Estimated by a model fitted to DFT

At the ML-HSE06 hybrid DFT level, the silver-beryllium pair (Ag<sub>Si</sub>–Be<sub>Si</sub>) in 4H-silicon carbide (remark: shallow levels aren't counted) shows a (-3/-4) thermodynamic transition level above the valence band edge of 2.5 eV. At the ML-HSE06 hybrid DFT level, the chlorine-zinc pair (Cl<sub>O</sub>–Zn<sub>Sn</sub>) in rutile stannic oxide (remark: shallow levels aren't counted) shows a (+1/0) thermodynamic transition level above the valence band edge of 0.66 eV. According to ML-predicted HSE06 hybrid DFT, As on O's site next to interstitial C in alpha-quartz SiO2 [P3221] (remark: shallow levels aren't counted) has a (+3/+2) thermodynamic transition level above the valence band edge of 0.08 eV. At the ML-HSE06 hybrid DFT level, the tin-manganese pair (Sn<sub>In</sub>–Mn<sub>i</sub>) in bixbyite indium(III) oxide (remark: shallow levels aren't counted) shows a (+2/+1) thermodynamic transition level above the valence band edge of 2.19 eV. At the ML-estimated HSE06 hybrid DFT level, the lanthanum-sodium pair (La<sub>B</sub>–Na<sub>i</sub>) in c-boron nitride (remark: shallow levels aren't counted) shows a (0/-1) thermodynamic transition level above the valence band edge of 5.67 eV. At the ML-predicted HSE06 hybrid DFT level, the lithium-silicon pair (Li<sub>i</sub>–Si<sub>i</sub>) in Si (silicon) (remark: shallow levels aren't counted) shows a (+1/0) thermodynamic transition level above the valence band edge of 0.6 eV. At the ML-predicted HSE06 hybrid DFT level, the sodium-chromium pair (Na<sub>Ca</sub>–Cr<sub>i</sub>) in alpha-calcium fluoride (remark: shallow levels aren't counted) shows a (0/-1) thermodynamic transition level above the valence band edge of 6.97 eV. At the ML-predicted HSE06 hybrid DFT level, the bismuth-cobalt pair (Bi<sub>Ge</sub>–Co<sub>i</sub>) in Ge (germanium) (remark: shallow levels aren't counted) shows a (+2/0) thermodynamic transition level above the valence band edge of 0.63 eV. According to ML-estimated HSE06 hybrid DFT, Nb on Hf's site next to Zr on Hf's site in monoclinic HfO2 [P21/c] (remark: shallow levels aren't counted) has a (+1/0) thermodynamic transition level above the valence band edge of 3.75 eV. At the ML-HSE06 hybrid DFT level, the niobium-lithium pair (Nb<sub>Ga</sub>–Li<sub>i</sub>) in β-gallium(III) oxide [C2/m] (remark: shallow levels aren't counted) shows a (+2/+1) thermodynamic transition level above the valence band edge of 3.15 eV. According to surrogate HSE06 hybrid DFT, the iron-nitrogen pair (Fe<sub>Al</sub>–N<sub>O</sub>) in rhombohedral LAO [R-3c] (remark: shallow levels aren't counted) has a (+4/+3) thermodynamic transition level above the valence band edge of 0.6 eV.